Machine-learning estimates (not calculations)

ML-DFT (r2SCAN) predicts that a (10-11)-oriented surface of Ba2TiGaAs3O12 (P-3m1) (from the bulk band edges) has an ionization potential (IP) of 6.09 eV.
ML-hybrid DFT (HSE06) predicts that a (11-1)-oriented surface of RbSb2F7 (C2/c) (from the bulk band edges) has an ionization potential (IP) of 7.63 eV.